Estimated by a model fitted to DFT

Calculations on Pm-3n Nb3Te(110) on a P63/mmc Mo2GaC(0001) substrate with ML-r2SCAN+rVV10 yield a work of separation W_sep of 4.9 J m-2.
Calculations on I4/mmm Y2BiO2(103) on a Cmcm CaTi2O4(001) substrate with ML-r2SCAN+rVV10 yield a work of separation W_sep of 1.4 J m-2.
With ML-r2SCAN+rVV10, we obtain for Pm-3m PrB6(111) on R-3c Ga2O3(0001) (remark: this method failed a lab check: work of separation) a work of separation W_sep of 1.3 J m-2.
Calculations on Ta-ended tungsten carbide-structured TaN(10−11) covered by Al(111) with ML-r2SCAN+rVV10 (remark: this method has passed no lab check, and failed one on pairs that react) yield a work of separation W_sep of 3.4 J m-2.
With ML-r2SCAN+rVV10, we obtain for rutile-structured TiO2(100) covered by Pb(001) (remark: this method failed a lab check: a work of adhesion's change between two substrates) a work of separation W_sep of 0.4 J m-2.
With ML-r2SCAN+rVV10, we obtain for Y(0001) on YAlO3(001) (orthorhombic perovskite structure) (remark: this method failed a lab check: a work of adhesion's change between two substrates) a work of separation W_sep of 2.1 J m-2.
With ML-r2SCAN+rVV10, we obtain for Fm-3m PbS(100) on a F-43m AlSb(100) substrate a work of separation W_sep of 0.8 J m-2.
With ML-r2SCAN+rVV10, we obtain for P4/mmm TiAl(001) on an I-42m Cu2CdGeTe4(103) substrate (remark: this method failed a lab check: work of separation) a work of separation W_sep of 3.3 J m-2.